| Formula | Space group | Functional | Predicted energy band gap [eV] |
|---|---|---|---|
| Mg3Ga6Ge3W2N16 | P-1 | ML-DD-RSH-CAM | 3.79 |
| Li4CuZrO6 | C2 | ML-HSE06 | 2.00 |
| Li3Ga2PTe2Br2 | I-4m2 | ML-HSE06 | 2.12 |
| Sr5Y2B4S14 | P3, #143 | ML-HSE06 | 3.35 |
| rubidium copper aluminum phosphide (Rb2CuAlP2) | Ibam, #72 | ML-HSE06 | 1.54 |
| Ba3PBr2 | Fddd, #70 | ML-HSE06 | 0.00 |
| rubidium cerium uranium sulfide (Rb2Ce2US6) | C2/m, #12 | ML-HSE06 | 2.54 |
| Sr7NiIn16Te16Se16 | P2 | ML-HSEsol | 1.56 |
| titanium rhenium oxide (Ti5Re2O14) | P4_2/n, #86 | ML-DD-RSH-CAM with spin-orbit coupling | 1.89 |
| Li5Ge2BO8 | P1, #1 | ML-GW (G₀W₀@r2SCAN) | 7.55 |
| TaBi2P7H2O24 | P-1, #2 | ML-HSE06 | 5.43 |
| cesium aluminum oxide (CsAl23O34) | Amm2, #38 | ML-HSE06 | 3.67 |